ML-r²SCAN gives Sc2Pt2Ga intermetallic [No. 15] a width of the hyperbolic frequency range of 0.00 eV. ML-r²SCAN predicts that Mg4Ir2GeP [P-6m2] has a width of the hyperbolic frequency range of 0.36 eV. ML-r²SCAN predicts that Ca2Ag4Zn3In intermetallic [No. 194] has a width of the hyperbolic frequency range of 0.00 eV. ML-r²SCAN gives Ca2PdPt9 intermetallic [No. 166] a width of the hyperbolic frequency range of 0.00 eV. ML-r²SCAN predicts that RhPt9Sn2 intermetallic [No. 123] has a width of the hyperbolic frequency range of 0.00 eV. ML-r²SCAN predicts that Hf2In5 intermetallic [No. 127] has a width of the hyperbolic frequency range of 0.00 eV. ML-r²SCAN gives CaNd3CuNi15B4 [No. 65] a width of the hyperbolic frequency range of 0.00 eV. ML-r2SCAN+rVV10 predicts that Ba4Bi2N [I4/mmm] has a width of the hyperbolic frequency range of 0.03 eV. ML-r²SCAN predicts that SrYPd2Sc4 intermetallic [No. 38] has a width of the hyperbolic frequency range of 0.00 eV. ML-r²SCAN predicts that SrZnPd2Ge2 (strontium zinc palladium germanide) [No. 164] has a width of the hyperbolic frequency range of 0.59 eV. ML-r²SCAN gives Hf3MoC4 (hafnium molybdenum carbide) [No. 166] a width of the hyperbolic frequency range of 0.00 eV. ML-r2SCAN+rVV10 gives SrCs3 intermetallic [No. 123] a width of the hyperbolic frequency range of 0.00 eV. ML-r²SCAN predicts that La3Ag2Ga4 intermetallic [No. 12] has a width of the hyperbolic frequency range of 0.00 eV. ML-r²SCAN predicts that CaY2In2 intermetallic [No. 127] has a width of the hyperbolic frequency range of 0.00 eV. ML-r²SCAN predicts that Ge3Cr2Ag [P4/mmm] has a width of the hyperbolic frequency range of 0.00 eV. ML-r²SCAN predicts that Zn3Cu3Sn8 [P-3m1] has a width of the hyperbolic frequency range of 0.00 eV. ML-r²SCAN gives YbS3 [I4/mmm] a width of the hyperbolic frequency range of 0.15 eV. ML-r²SCAN gives AcHf2NbN4 (actinium hafnium niobium nitride) [No. 166] a width of the hyperbolic frequency range of 0.00 eV. ML-r²SCAN predicts that Ta6CrRu5 intermetallic [No. 65] has a width of the hyperbolic frequency range of 0.00 eV. ML-r²SCAN gives RuMg4Zn7 intermetallic [No. 156] a width of the hyperbolic frequency range of 0.00 eV. ML-r2SCAN+rVV10 gives F2RhAl [R3m] a width of the hyperbolic frequency range of 1.01 eV. ML-r²SCAN gives Y2TiCuZn4 intermetallic [No. 38] a width of the hyperbolic frequency range of 0.00 eV. ML-r²SCAN gives Ba9LaZn33Si2Ag3 [No. 87] a width of the hyperbolic frequency range of 0.00 eV. ML-r²SCAN predicts that Ca3RhAl3Sn2 intermetallic [No. 147] has a width of the hyperbolic frequency range of 0.00 eV. ML-r²SCAN gives Pd2Rh intermetallic [No. 62] a width of the hyperbolic frequency range of 0.00 eV. ML-r²SCAN gives ZnCdInGe3 [R-3m] a width of the hyperbolic frequency range of 0.00 eV. ML-r2SCAN+rVV10 gives BaScBi intermetallic [No. 139] a width of the hyperbolic frequency range of 0.00 eV. ML-r²SCAN gives Zn2S (zinc sulfide) [No. 10] a width of the hyperbolic frequency range of 0.19 eV. ML-r²SCAN predicts that Mg7Al15Cu14 intermetallic [No. 12] has a width of the hyperbolic frequency range of 0.00 eV. ML-r²SCAN gives Ta2Rh3Ag3 intermetallic [No. 47] a width of the hyperbolic frequency range of 0.00 eV. ML-r²SCAN gives ordered Hf0.5Ti0.5Cu [No. 123] a width of the hyperbolic frequency range of 0.00 eV. ML-r²SCAN gives Ni2RhIn8 intermetallic [No. 8] a width of the hyperbolic frequency range of 0.00 eV.